Q: What does ML-r²SCAN+rVV10 give for a film of Ir(001) on B-terminated W2B(001) (remark: this method failed a lab check)?
A: The interfacial work of separation is 5.54 J m-2.

Task: estimate the ML-r2SCAN meta-GGA result for the titanium tin oxide TiSn3O8 (Immm, No. 71).
Answer: electronic dielectric constant 4.65